Rh2LiGe2 in P4/mbm
functional: ML-r2SCAN
ρ(300 K): 27.3 μΩ·cm

Fe6SiAs2 in P-62m
functional: ML-PBEsol+SOC
ρ(300 K): 59 μΩ·cm

B2SbP6Se3N2 in P2
functional: ML-PBEsol
ρ(300 K): 48 μΩ·cm

RhTi5ScZrY2 in P4mm
functional: ML-r2SCAN
ρ(300 K): 99 μΩ·cm